Estimated by a model fitted to DFT

When the hexagonal NbSi2(0001)/cubic AgBr(111) interface is calculated with ML-r2SCAN+rVV10 (remark: this method failed a lab check: work of separation), the work of separation is 1.36 J/m².

When the tetragonal YVO4(100)/rhombohedral Sb2TeSe2(0001) interface is calculated with ML-r2SCAN+rVV10, the work of separation is 0.32 J/m².